Approximate values: calculated results with some random noise added.

For Bi on Ge's site next to Bi on Ge's site in diamond-cubic Ge (Fd-3m), the lowest energy found relative to the nearest-neighbour configuration for defects 4.71 Å apart in charge state +2 at the approximate r2SCAN level of theory is about -0.23 eV.
With exchange and correlation described by approximate r2SCAN, the lowest energy found relative to the nearest-neighbour configuration for defects 3.61 Å apart in charge state +4 for Cl on C's site next to P on Si's site in 4H-SiC (P63mc) (remark: Cl_C–P_Si(+4) may not be converged) is about -0.61 eV.
Going by approximate r2SCAN, the lowest energy found relative to the nearest-neighbour configuration for defects 3.64 Å apart in charge state +2 for the Hf_Al-O_N complex in wurtzite AlN (#186) should be -0.17 eV.
For the Ta_Mo-V_S complex in molybdenite (MoS₂) (#194), the lowest energy found relative to the nearest-neighbour configuration for defects 5.08 Å apart in charge state -1 at the approximate r2SCAN level of theory is about 0.0 eV.
In the case of the Mg_Hf-N_O complex in polar orthorhombic HfO₂ (#29), the lowest energy found relative to the nearest-neighbour configuration for defects 4.07 Å apart in charge state -3 from approximate r2SCAN is -0.5 eV.
If you need the lowest energy found relative to the nearest-neighbour configuration for defects 5.67 Å apart in charge state +1 for the As_Ga-Be_Ga complex in ZB GaAs, approximate r2SCAN gives 0.23 eV.
With exchange and correlation described by approximate r2SCAN, the lowest energy found relative to the nearest-neighbour configuration for defects 4.5 Å apart in charge state 0 for N on O's site next to Ti on Ga's site in β-Ga2O3 (C2/m) is about 0.65 eV.
Applied to Cl on O's site next to Hf on Al's site in α-Al2O3 (R-3c), approximate r2SCAN gives the lowest energy found relative to the nearest-neighbour configuration for defects 3.86 Å apart in charge state +2 as about -0.24 eV.
The predicted lowest energy found relative to the nearest-neighbour configuration for defects 3.73 Å apart in charge state -2 for C on N's site next to Ca on Ga's site in wurtzite GaN (P63mc), using approximate r2SCAN, is -0.88 eV.
Approximate r2SCAN lowest energy found relative to the nearest-neighbour configuration for defects 4.7 Å apart in charge state +1 for the In_Ga-S_As complex in zinc-blende GaAs (#216): 0.17 eV.
Approximate r2SCAN puts the lowest energy found relative to the nearest-neighbour configuration for defects 4.35 Å apart in charge state +3 for the Cl_C-V_C complex in 4H-SiC (#186) at about 1.4 eV.
Based on approximate r2SCAN, the lowest energy found relative to the nearest-neighbour configuration for defects 4.45 Å apart in charge state 0 for F on O's site next to Y on Hf's site in HfZrO4 (Pc, an ordered alloy) is estimated at 0.15 eV.
If you need the lowest energy found relative to the nearest-neighbour configuration for defects 3.74 Å apart in charge state +1 for the Li_Ga-V_N complex in α-GaN, approximate r2SCAN gives about 1.39 eV.
In the approximate r2SCAN description of C on N's site next to Ga on Al's site in wurtzite AlN (P63mc), the lowest energy found relative to the nearest-neighbour configuration for defects 3.08 Å apart in charge state -1 is 0.2 eV.
Turning to the N_O-Ti_Zr complex in monoclinic ZrO₂ (#14), the approximate r2SCAN lowest energy found relative to the nearest-neighbour configuration for defects 4.63 Å apart in charge state -1 amounts to 0.19 eV.
